Ca5InP (P4/mmm) | ML-r2SCAN | unscreened plasma frequency 2.11 eV
monoclinic C9H15CoNO7V2 (#9) | ML-r2SCAN+rVV10 | enthalpy of formation -0.68 eV per atom
monolayer MoTe2 on VS2 | ML-r2SCAN+rVV10 with HSE06 band edges (remark: this method failed a lab check) | E_c − E_F at the interface 1.30 eV
orthorhombic Cu3SiS5 (#62), copper vacancy (v_Cu) diffusion, ion charge: 2, path: the easiest | ML-r2SCAN+rVV10 on a learned potential's paths | migration barrier 0.67 eV